# Machine-learning estimates (not calculations)

crystal; symmetry; system; theory; κ_lat without phonon-isotope scattering [W/mK]
CrNbO4; I41md; at 300 K; ML-r²SCAN+U; 10